Surrogate-model predictions

## TaN(10-10) [P-6m2] on a RbAgO(110) substrate
ML-predicted r2SCAN+rVV10 results
remark: this method failed a lab check: work of separation
work per unit area to separate the interface into two free surfaces: 0.49 J/m²

## IrSi(101) on an Os(10-11) substrate
ML-predicted r2SCAN+rVV10 results
work per unit area to separate the interface into two free surfaces: 5.04 J/m²

## I41/amd Mo2N(101) on P42/mnm RuO2(101)
ML-predicted r2SCAN+rVV10 results
work per unit area to separate the interface into two free surfaces: 4.45 J/m²

## P42/mnm RuO2(110) on I4/mmm Dy2O2Te(101)
ML-predicted r2SCAN+rVV10 results
remark: this method failed a lab check: work of separation
work per unit area to separate the interface into two free surfaces: 1.83 J/m²

## Nb₂AlC(0001) on a TmNiSb(110) substrate
ML-predicted r2SCAN+rVV10 results
remark: this method failed a lab check: work of separation
work per unit area to separate the interface into two free surfaces: 3.28 J/m²

## VB(010) on a MgPd(110) substrate
ML-predicted r2SCAN+rVV10 results
work per unit area to separate the interface into two free surfaces: 3.02 J/m²

## Ta(110) on a LaGaO₃(100) (orthorhombic perovskite structure) substrate
ML-predicted r2SCAN+rVV10 results
remark: this method failed a lab check: a work of adhesion's change between two substrates
reversible work per unit area to separate the interface into two free surfaces: 2.9 J/m²

## ZrTe₂(0001) on a SrPd₅(10-10) substrate
ML-predicted r2SCAN+rVV10 results
work per unit area to separate the interface into two free surfaces: 1.42 J/m²

## NdTe(100) on a Ni(111) substrate
ML-predicted r2SCAN+rVV10 results
work per unit area to separate the interface into two free surfaces: 2.29 J/m²

## CuAu(101) on a SrF₂(111) (fluorite structure) substrate
ML-predicted r2SCAN+rVV10 results
remark: this method failed a lab check: a work of adhesion's change between two substrates
reversible work per unit area to separate the interface into two free surfaces: 0.46 J/m²

## Ag(111) on a SiC(11−20) (4H structure) substrate
ML-predicted r2SCAN+rVV10 results
remark: this method failed its lab check
reversible work per unit area to separate the interface into two free surfaces: 1.9 J/m²

## P63/mmc Ti3AlC2(0001) on P41212 TeO2(100)
ML-predicted r2SCAN+rVV10 results
remark: this method failed a lab check: work of separation
work per unit area to separate the interface into two free surfaces: 6.12 J/m²

## Nb₄O₅(201) on a K₂PdCl₆(111) substrate
ML-predicted r2SCAN+rVV10 results
remark: this method failed a lab check: work of separation
work per unit area to separate the interface into two free surfaces: 1.65 J/m²

## cubic TaN(100) on a ZnCl₂(100) substrate
ML-predicted r2SCAN+rVV10 results
remark: this method failed a lab check: work of separation
work per unit area to separate the interface into two free surfaces: 1.07 J/m²

## WSi₂(110) on a TlCl(100) substrate
ML-predicted r2SCAN+rVV10 results
remark: this method failed a lab check: work of separation
work per unit area to separate the interface into two free surfaces: 0.89 J/m²

## Immm V3B4(001) on F-43m BeS(100)
ML-predicted r2SCAN+rVV10 results
remark: this method failed a lab check: work of separation
work per unit area to separate the interface into two free surfaces: 2.38 J/m²

## Li(110) on a SrPd₂(110) substrate
ML-predicted r2SCAN+rVV10 results
work per unit area to separate the interface into two free surfaces: 2.04 J/m²

## Re(0001) on PtCoO2(11−20) (delafossite structure)
ML-predicted r2SCAN+rVV10 results
remark: this method has passed no lab check, and failed one on pairs that react
reversible work per unit area to separate the interface into two free surfaces: 3.16 J/m²

## Cu(111) on an YPt₃(111) substrate
ML-predicted r2SCAN+rVV10 results
work per unit area to separate the interface into two free surfaces: 3.25 J/m²

## α-W(110) on a GdTaO₄(010) substrate
ML-predicted r2SCAN+rVV10 results
remark: this method failed a lab check: work of separation
work per unit area to separate the interface into two free surfaces: 1.79 J/m²

## LaCd(110) on a BaPd(010) substrate
ML-predicted r2SCAN+rVV10 results
work per unit area to separate the interface into two free surfaces: 1 J/m²

## Fm-3m TiN(100) on Fm-3m HfO2(111)
ML-predicted r2SCAN+rVV10 results
remark: this method failed a lab check: work of separation
work per unit area to separate the interface into two free surfaces: 1.54 J/m²

## α-W(110) on a KCuO₂(110) substrate
ML-predicted r2SCAN+rVV10 results
remark: this method failed a lab check: work of separation
work per unit area to separate the interface into two free surfaces: 0.44 J/m²

## Pd₄S(100) on a Zr(0001) substrate
ML-predicted r2SCAN+rVV10 results
work per unit area to separate the interface into two free surfaces: 4.72 J/m²